Estimates for ideal, clean interfaces

ML-estimated r2SCAN+rVV10 run on hexagonal TiB2 (0001)/tetragonal FeNi (001) interface finished: work of separation W_sep = 6.3 J/m²